Machine-learning estimates, not calculations

formula & theory & remark & work of separation [J/m²] \\
\hline
P6$_{3}$/mmc AuSn(10-11)/P4/mmm TiAlN$_{2}$(001) [rock salt (100)] junction & surrogate r2SCAN+rVV10 & - & 1.64 \\
Pm-3m Ni$_{3}$Si(110)/P2$_{1}$ Te$_{2}$O$_{5}$(001) junction & surrogate r2SCAN+rVV10 & this method failed a lab check: work of separation & 1.68 \\
Li(110) on SiO2(0001) (quartz structure) & surrogate r2SCAN+rVV10 & this method failed a lab check: a work of adhesion's change between two substrates & 0.49 \\
Pm-3m ScAl$_{3}$(100)/P-3m1 TiSe$_{2}$(0001) junction & surrogate r2SCAN+rVV10 & - & 1.23 \\
Pm-3m TbHg(111)/Pa-3 PdSb$_{2}$(111) junction & surrogate r2SCAN+rVV10 & - & 2.85 \\
P-42$_{1}$c Pd$_{4}$Se(001)/Pbam Ru$_{5}$Si$_{3}$(010) junction & surrogate r2SCAN+rVV10 & - & 4.05 \\
Pnma TiSi(001) on C2/m TaSb2(20-1) & surrogate r2SCAN+rVV10 & - & 1.57 \\
Pm-3m AuZn(100)/I-42d CuGaSe$_{2}$(110) junction & surrogate r2SCAN+rVV10 & this method failed a lab check: work of separation & 1.23 \\
Fm-3m Ca(110)/Pm-3m ZrRu(111) junction & surrogate r2SCAN+rVV10 & - & 2.67 \\
Pm-3n Mo$_{3}$Ga(111)/P6$_{3}$/mmc Cd(0001) junction & surrogate r2SCAN+rVV10 & - & 2.49 \\
Fm-3m ScAs(100)/P-3m1 Sc$_{2}$C(01-11) junction & surrogate r2SCAN+rVV10 & - & 1.47 \\
Pm-3m ZrIr$_{3}$(100)/Fm-3m AgBr(110) junction & surrogate r2SCAN+rVV10 & this method failed a lab check: work of separation & 1.92 \\
Pbcn W$_{2}$C(010)/Pnma CoB(001) junction & surrogate r2SCAN+rVV10 & - & 5.1 \\
Im-3m Nb(110)/I4/mmm Y$_{2}$BiO$_{2}$(103) junction & surrogate r2SCAN+rVV10 & - & 2.2 \\
Os(0001)/tugarinovite-structured WO$_{2}$(111) interface & surrogate r2SCAN+rVV10 & this method has passed no lab check, and failed one on pairs that react & 3.01 \\
F-43m YNiBi(110)/I4/mmm Sr$_{2}$TiO$_{4}$(001) junction & surrogate r2SCAN+rVV10 & - & 0.99 \\